Estimates for ideal, clean interfaces

Crystal  Theory  Remark  Work per unit area to separate the interface into two free surfaces [J m⁻²]
Ni3C(01-12) grown on hexagonal YSi2(11-20)  surrogate r2SCAN+rVV10  -  3.7
Cr2AlC(0001) grown on KI(100)  surrogate r2SCAN+rVV10  this method failed a lab check: work of separation  0.4
ZrCoBi(100) grown on RuAs2(101)  surrogate r2SCAN+rVV10  -  2.8
TiRe(110) grown on Nb3B2(100)  surrogate r2SCAN+rVV10  -  5.2